Surrogate-model predictions

Within ML-HSE06, W_Zn with a neighbouring V_Zn with charge -1 in ZnTe (F-43m) (zinc-blende) is found to have a migration barrier of 1.69 eV.